Learned estimates of DFT results for known or invented materials (not calculations).

## Sr2ZnAs2 (I4/mmm), at a temperature of 300 K
ML-r2SCAN results
lattice thermal conductivity in 100 nm grains: 2.00 W/(m K)

## MgIr(BO3)2 (R-3), at a temperature of 300 K
ML-r2SCAN results
lattice thermal conductivity in 100 nm grains: 9.4 W/(m K)

## SrAl2SiO6 (Cc), at a temperature of 300 K
ML-r2SCAN results
lattice thermal conductivity in 100 nm grains: 3.23 W/(m K)

## NaSr3Be3(BO3)3F4 (R3m), at a temperature of 300 K
ML-r2SCAN results
lattice thermal conductivity in 100 nm grains: 1.45 W/(m K)

## Y2AlSbO7 (Imma), at a temperature of 300 K
ML-r²SCAN+U results
lattice thermal conductivity in 100 nm grains: 2.86 W/(m K)

## NaCa3RuO6 (R-3c), at 300 K
ML-r2SCAN results
lattice thermal conductivity in 100 nm grains: 3.62 W/(m K)

## Sr4SiC3N8 (Cmce), at a temperature of 300 K
ML-r2SCAN results
lattice thermal conductivity in 100 nm grains: 1.49 W/(m K)

## LiCd2GaS2O2 (I-42m), at a temperature of 300 K
ML-r²SCAN+rVV10 results
lattice thermal conductivity in 100 nm grains: 3.49 W/(m K)